Machine-learning estimates, not calculations

estimated r2SCAN+rVV10 gives the TiSi(110) [Pnma]/Nb3Al2C(110) [P4_132] interface a work of separation of 3.8 J/m^2.
estimated r2SCAN+rVV10 predicts that the PbTe(111) [Fm-3m]/CaGa2As2(11-20) [R-3m] interface has a work of separation of 0.7 J/m^2.
estimated r2SCAN+rVV10 predicts that Fm-3m Ir(110) on Cmcm InI(010) (remark: this method failed a lab check: work of separation) has a work of separation of 1.8 J/m^2.
estimated r2SCAN+rVV10 gives the PtCoO2(0001) [R-3m]/GaAs(100) [F-43m] interface (remark: this method failed a lab check: work of separation) a work of separation of 4.1 J/m^2.
estimated r2SCAN+rVV10 gives the ZnO(10-10) [P6_3mc]/InF3(01-12) [R-3c] interface a work of separation of 0.9 J/m^2.
estimated r2SCAN+rVV10 gives the NbN(10-11) [P-6m2]/SnS2(0001) [P-3m1] interface (remark: this method failed a lab check: work of separation) a work of separation of 2.9 J/m^2.
estimated r2SCAN+rVV10 predicts that the WN(10-10) [P-6m2]/Co2FeAl(110) [Fm-3m] interface has a work of separation of 2.8 J/m^2.
estimated r2SCAN+rVV10 predicts that Cmcm TaB(010) on Cmcm CaTi2O4(021) has a work of separation of 3.9 J/m^2.
estimated r2SCAN+rVV10 predicts that Pnma NiGe(101) on Pm-3m SmRh(110) has a work of separation of 2.8 J/m^2.
estimated r2SCAN+rVV10 predicts that the PtIn2(111) [Fm-3m]/Ta(110) [Im-3m] interface has a work of separation of 2.8 J/m^2.
estimated r2SCAN+rVV10 gives Ir(001) deposited on SiO2(001) (α-cristobalite structure) (remark: this method failed a lab check: a work of adhesion's change between two substrates) a work of separation of 2.1 J/m^2.
estimated r2SCAN+rVV10 predicts that the HfRu(111) [Pm-3m]/Hf(10-11) [P6_3/mmc] interface has a work of separation of 4.8 J/m^2.
estimated r2SCAN+rVV10 predicts that the BaZnOS(110) [Cmcm]/YCuS2(001) [Pnma] interface has a work of separation of 0.9 J/m^2.
estimated r2SCAN+rVV10 predicts that the Al5C3N(0001) [P6_3/mmc]/YPO4(110) [I4_1/amd] interface has a work of separation of 1 J/m^2.
estimated r2SCAN+rVV10 gives P4/mmm TaRu(101) on Pna21 BeSiN2(010) (remark: this method failed a lab check: work of separation) a work of separation of 2.7 J/m^2.
estimated r2SCAN+rVV10 gives the MnIr(112) [P4/mmm]/CuGaS2(110) [I-42d] interface (remark: this method failed a lab check: work of separation) a work of separation of 2.2 J/m^2.
estimated r2SCAN+rVV10 gives the YTaO4(001) [P2/c]/Al2O3(11-23) [R-3c] interface a work of separation of 1.6 J/m^2.
estimated r2SCAN+rVV10 gives Fm-3m Au(100) on Pmmn Cu3Al(021) a work of separation of 2.8 J/m^2.
estimated r2SCAN+rVV10 gives Fm-3m Ni(111) on F-43m SiC(110) (remark: this method failed a lab check: work of separation) a work of separation of 3.8 J/m^2.
estimated r2SCAN+rVV10 predicts that P42/mnm MoO2(100) on P63/mmc Ti2InN(0001) has a work of separation of 4.3 J/m^2.
estimated r2SCAN+rVV10 gives the BaSb2O6(10-12) [P-31m]/Cu2ZnGeS4(001) [I-42m] interface a work of separation of 0.9 J/m^2.
estimated r2SCAN+rVV10 gives the NbSb2(10-1) [C2/m]/ZrTe(10-10) [P-6m2] interface a work of separation of 0.7 J/m^2.
estimated r2SCAN+rVV10 predicts that the TaN(100) [Fm-3m]/Ni3N(11-21) [P6_322] interface has a work of separation of 3.4 J/m^2.
estimated r2SCAN+rVV10 predicts that the TaC(100) [Fm-3m]/SnF3(100) [Fm-3m] interface (remark: this method failed a lab check: work of separation) has a work of separation of 1 J/m^2.
estimated r2SCAN+rVV10 predicts that the LaRu2(111) [Fd-3m]/ZrRu(111) [Pm-3m] interface has a work of separation of 3.5 J/m^2.
estimated r2SCAN+rVV10 gives the As2Te3(100) [C2/m]/CdCl2(0001) [R-3m] interface a work of separation of 0.2 J/m^2.
estimated r2SCAN+rVV10 gives Ru(0001) deposited on Sr-terminated SrZrO3(010) (orthorhombic perovskite type) (remark: this method failed a lab check: a work of adhesion's change between two substrates) a work of separation of 1.1 J/m^2.
estimated r2SCAN+rVV10 gives the TiC(100) [Fm-3m]/CaTi2O4(001) [Cmcm] interface a work of separation of 2 J/m^2.
estimated r2SCAN+rVV10 predicts that the LaSn3(100) [Pm-3m]/YOF(0001) [R-3m] interface (remark: this method failed a lab check: work of separation) has a work of separation of 0.6 J/m^2.
estimated r2SCAN+rVV10 predicts that P63mc PbI2(0001) [4H polytype] on F-43m GaP(100) has a work of separation of 0.3 J/m^2.
estimated r2SCAN+rVV10 gives the Ni3S2(10-11) [R32]/GaP(100) [F-43m] interface (remark: this method failed a lab check: work of separation) a work of separation of 1.3 J/m^2.
estimated r2SCAN+rVV10 predicts that the Mo2N(001) [I4_1/amd]/LaCu2(10-11) [P6/mmm] interface has a work of separation of 2.5 J/m^2.